ML-r2SCAN gives the largely disordered Pt$_{3}$Sr–a-HfSiO$_{4}$ interface, with 7 O/nm² at the interface (remark: a learned potential made the glass; this method failed a lab check) a metal gate effective work function of 5.09 eV.
ML-r2SCAN predicts that the crystalline NbRu–a-Al$_{2}$O$_{3}$ interface, with 4.5 O/nm² at the interface (remark: a learned potential made the glass; this method failed a lab check) has a metal gate effective work function of 4.55 eV.
ML-r2SCAN predicts that crystalline Hf3MoN4 on amorphous ZrO2 with 2 O/nm² between them (remark: a learned potential made the glass; this method failed a lab check) has a metal gate effective work function of 3.72 eV.
ML-r2SCAN gives In3Rh on amorphous SiO2 (remark: a learned potential made the glass; this method failed a lab check) a metal gate effective work function of 4.05 eV.